{"formula": "Sn1 Ta8 Ti1", "sg": "R3m, #160", "xc": "ML-DFT-r2SCAN", "phonon-limited resistivity at 300 K [μΩ cm]": 121}
{"formula": "Y2Mg3P4", "sg": "P2/m", "case": "(010) surface, from the bulk band edges", "xc": "ML-DFT-HSE06", "ionization energy [eV]": 4.61}
{"formula": "O5 Pb2 Zr1", "sg": "P-3m1, #164", "xc": "ML-r2SCAN+rVV10", "estimated band gap [eV]": 1.19}
{"formula": "Cs1 O1", "sg": "C2/m, #12", "xc": "ML-G0W0 with spin-orbit coupling", "estimated band gap [eV]": 4.29}
{"formula": "two-layer MgCl2 slab", "xc": "ML-r2SCAN+rVV10", "remark": "this method failed a lab check", "work of separation [J/m²]": 0.168}
{"formula": "TiAl(101)/Nb2C(01−12)", "xc": "ML-r2SCAN+rVV10", "remark": "this method failed a lab check", "work of separation [J/m²]": 3.51}
{"formula": "In3 Li3 Ni4 Sn1 Zr4", "sg": "R3m, #160", "xc": "ML-HSE06 with spin-orbit coupling", "estimated band gap [eV]": 0.75}
{"formula": "dyscrasite (Ag3Sb)", "sg": "Pmm2, #25", "xc": "ML-DFT-r2SCAN", "phonon-limited resistivity at 300 K [μΩ cm]": 17.6}
{"formula": "C2 Cs1 K1 Pd1", "sg": "P41212, #92", "xc": "ML-DFT-r2SCAN", "shear modulus [GPa]": 14.2}
{"formula": "Ba1 S4 Sn1 Zn1", "sg": "Fdd2, #43", "xc": "ML-DFT-r2SCAN", "mean electron mass [m_e]": 0.65}
{"formula": "Mg1 N4 Sm4 Te3 Zr1", "sg": "P2, #3", "xc": "ML-r2SCAN+rVV10", "remark": "4f levels left out", "estimated band gap [eV]": 1.32}
{"formula": "monolayer PbI2 on Au(100)", "xc": "ML-r2SCAN+rVV10", "unrelaxed work of separation [J/m²]": 0.44}
{"formula": "Cd2 Se1 Te1", "sg": "I-42d, #122", "case": "F_{Se} center, in the growth regime where the defect forms most readily", "xc": "ML-r2SCAN+rVV10 with HSE06 band edges", "remark": "further charges may be stable", "formation energy with Fermi level in mid gap [eV]": 0.87}
{"formula": "InAs/In0.4375Ga0.5625As0.25Sb0.75 heterojunction, pseudomorphic on In0.5625Ga0.4375Sb(110)", "xc": "ML-HSE06 with spin–orbit coupling", "remark": "this method failed a lab check", "electron barrier from the first layer into the second [eV]": 0.52}
{"formula": "CuGeO3", "sg": "Pmma", "case": "(101) surface, from the bulk band edges", "xc": "ML-DFT-HSE06", "ionization energy [eV]": 7.93}
{"formula": "C6H13Cl2NO2PtS", "sg": "P-1, #2", "xc": "ML-r2SCAN+rVV10", "hole mass [m_e]": 13.3}